Estimates for ideal, clean interfaces

[ML-estimated r²SCAN+rVV10] TiC(100) [Fm-3m] with a Co2MnSn(111) [Fm-3m] overlayer: ideal work of separation = 3.5 J m⁻²
[ML-estimated r²SCAN+rVV10] NdPt2(100) [Fd-3m] with an ErMg(110) [Pm-3m] overlayer: ideal work of separation = 3.2 J m⁻²
[ML-estimated r²SCAN+rVV10] La2O3(0001) [P-3m1] with a Zr5Si3(0001) [P63/mcm] overlayer (remark: this method failed a lab check: work of separation): ideal work of separation = 1.8 J m⁻²
[ML-estimated r²SCAN+rVV10] NiAl(110) on Ta2B(101) (CuAl2 structure) (remark: this method has passed no lab check, and failed one on pairs that react): ideal work of separation = 3.9 J m⁻²